2H-AgAlO$_{2}$(10-10) covered by pyrite-type PtAs$_{2}$(110) by ML-r2SCAN+rVV10 (remark: this method failed a lab check) -> work of separation 0.88 J m-2